Output of a DFT surrogate for real and hypothetical materials (not first-principles results)

At the ML-r²SCAN level, ScAlSiO5 in Pbca shows a formation enthalpy of -3.36 eV atom⁻¹.